# Surrogate-model predictions for known or invented materials (not simulated directly)

formula & space group & system & theory & remark & result \\
\hline
Gd3Al6CuBi2O3 & P-1 & (01-1) surface, from the bulk band edges & ML-HSE06 & - & ionization potential 4.19 eV \\
monolayer PtTe2 on NiSi2(110) & - & - & ML-r2SCAN+rVV10 & - & unrelaxed work of adhesion 0.65 J m-2 \\
platinum disulphide & R-3m, #166 & missing platinum atom (VPt) & ML-r2SCAN+rVV10 with HSE06 band edges & further charges may be stable & transition level ε(-/0) measured from the VBM 1.37 eV \\
Ca2Ti2Nb2OF2 & I4/mmm & - & ML-r2SCAN & - & direction-averaged coefficient of linear thermal expansion (CLTE) at room temperature 9.9 ppm/K \\
LiNaNdO4P & P21212, #18 & - & ML-HSE06 & 4f levels left out & predicted VBM–CBM gap 4.28 eV \\
Mo59Ni32Co9 glass & - & - & ML-r2SCAN & a learned potential made the glass; the modulus is about 15% above a fully relaxed glass's & E 165 GPa \\
amorphous Pb23Sb77 & - & - & ML-r2SCAN with HSE06's shift & a learned potential made the glass; this method failed a lab check & predicted Tauc gap 0.43 eV \\
Se52Te39Ga9 glass & - & - & ML-r2SCAN+rVV10 & a learned potential made the glass & mass density (ρ) 5.04 g/cm3 \\
Ir2Ga3O6N & P1 & - & ML-r2SCAN & - & formation energy per atom -1.27 eV atom⁻¹ \\
BaAl4Se7 & Pmn21 & interstitial Ba & ML-HSE06 & further charges may be stable & transition level ε(0/+) measured from the VBM 2.93 eV \\
RbTe2Y & R-3m, #166 & - & ML-r2SCAN, without spin-orbit coupling, averaged at 300 K & - & average effective mass of holes 0.51 m_0 \\
amorphous Si68Zr24Ga8 oxide & - & - & ML-r2SCAN with HSE06's shift & a learned potential made the glass; this method failed a lab check & predicted Tauc gap 5.88 eV \\
Ir4NSr4Zn & P4mm, #99 & - & ML-r2SCAN & - & bulk elastic modulus 78 GPa \\
CrIrTa6 & Cmmm, #65 & - & ML-r2SCAN & - & formation energy per atom -0.19 eV atom⁻¹ \\
Sb2YZn & P4/nmm, #129 & - & ML-r2SCAN & - & direction-averaged coefficient of linear thermal expansion (CLTE) at room temperature 17.0 ppm/K \\
ferroelectric orthorhombic ZrO2 (100) contacted by W5Si3 (110) & - & - & ML-r2SCAN+rVV10 with HSE06 band edges & this method failed a lab check & Schottky barrier to the conduction band 1.45 eV \\